Compound & Functional & Remark & Ideal work of separation [J/m²] \\
\hline
bilayer ScAgSb2S6 & ML-r²SCAN+rVV10 & this method failed a lab check & 0.319 \\
bilayer TiCl3 (space group 151) & ML-r²SCAN+rVV10 & this method failed a lab check & 0.187 \\
double-layer Pd5AlI2 & ML-r²SCAN+rVV10 & this method failed a lab check & 0.385 \\
double-layer Ti5P2Te4 & ML-r²SCAN+rVV10 & this method failed a lab check & 0.379 \\